Compound  Symmetry  Case  Theory  Lattice thermal conductivity without isotope scattering [W/m·K]
Li2SbAsO6  No. 146  at a temperature of 300 K  ML-r²SCAN  11.6